Learned estimates of DFT results for known or invented materials (not calculations):

LuVO4 in I41/a, N on O's site
functional: ML-DFT-HSE06
remark: further charges may be stable
transition level above valence band (+1/0): 1.86 eV

BeCl2 (beryllium chloride) in Ibam, Se_Cl
functional: ML-DD-RSH-CAM
remark: further charges may be stable
transition level above valence band (+1/0): 2.89 eV

beta-tellurium trioxide, N_O
functional: ML-r²SCAN with HSE06 band edges
remark: further charges may be stable
transition level above valence band (+1/0): 1.41 eV

ZnGeF4 in Pnma, Zn_F
functional: ML-DFT-HSE06
remark: further charges may be stable
transition level above valence band (+1/0): 3.09 eV

MgSeO4 in Cmcm, Cl on O's site
functional: ML-DFT-HSE06
remark: further charges may be stable
transition level above valence band (+1/0): 2.79 eV

CaCuF4 in I41/a, Mn_Cu
functional: ML-r²SCAN with HSE06 band edges
remark: further charges may be stable
transition level above valence band (+1/0): 3.31 eV

Cs3IrO4 in Pnma, Al_Cs
functional: ML-DFT-HSE06
remark: further charges may be stable
transition level above valence band (+1/0): 1.51 eV

AgBeAuO4 in Cmme, V_Ag
functional: ML-DD-RSH-CAM
remark: further charges may be stable
transition level above valence band (+1/0): 0.61 eV

HfTh3O8 in P1, Nb_Hf
functional: ML-DFT-HSE06
remark: further charges may be stable
transition level above valence band (+1/0): 3.79 eV

AgZn2GaO4 in I-42m, Mo_O
functional: ML-DD-RSH-CAM
remark: further charges may be stable
transition level above valence band (+1/0): 1.91 eV

Ca2PdO4 in Pbam, Sc on Ca's site
functional: ML-DD-RSH-CAM
remark: further charges may be stable
transition level above valence band (+1/0): 2.18 eV

GaAl2P3 in Cc, Si on Ga's site
functional: ML-DFT-HSE06
remark: further charges may be stable
transition level above valence band (+1/0): 2.25 eV

CuC3N3H4Br in P-1, P on N's site
functional: ML-r²SCAN with HSE06 band edges
remark: further charges may be stable
transition level above valence band (+1/0): 0.39 eV

BaPbBr6 in R-3, Br_i
functional: ML-DFT-HSE06
remark: further charges may be stable
transition level above valence band (+1/0): 1.23 eV

RbCdF3 (rubidium cadmium trifluoride) in Pnma, O_F
functional: ML-r²SCAN+rVV10 with HSE06 band edges
remark: further charges may be stable
transition level above valence band (+1/0): 0.98 eV

SrNb2O6 (strontium metaniobate) in P-31m, V_O
functional: ML-DFT-HSE06
remark: further charges may be stable
transition level above valence band (+1/0): 3.99 eV

Zn2MoO4(TeO3) in P21, Co_Zn
functional: ML-r²SCAN with HSE06 band edges
remark: further charges may be stable
transition level above valence band (+1/0): 1.66 eV

GaAlSb2 in P-4m2, interstitial Sb
functional: ML-DFT-HSE06
remark: further charges may be stable
transition level above valence band (+1/0): 0.51 eV

CaZrO3 (calcium zirconium oxide) in Pnma, La_Ca
functional: ML-DD-RSH-CAM
remark: further charges may be stable
transition level above valence band (+1/0): 6.50 eV

ZnSc2O4 in Fd-3m, Zr_Sc
functional: ML-DFT-HSE06
remark: further charges may be stable
transition level above valence band (+1/0): 4.89 eV

BaRh2O(AcO3)2 in R32, O_i
functional: ML-r²SCAN with HSE06 band edges
remark: further charges may be stable
transition level above valence band (+1/0): 0.37 eV

CdSbP in C2, H_i
functional: ML-r²SCAN+rVV10 with HSE06 band edges
remark: further charges may be stable
transition level above valence band (+1/0): 0.69 eV

GaAs (gallium(III) arsenide) in F-43m, As_i
functional: ML-r²SCAN with HSE06 band edges
remark: further charges may be stable
transition level above valence band (+1/0): 0.56 eV

Gd8AgGa7O24 in P-1, Ga_Gd
functional: ML-r²SCAN with HSE06 band edges
remark: further charges may be stable
transition level above valence band (+1/0): 0.53 eV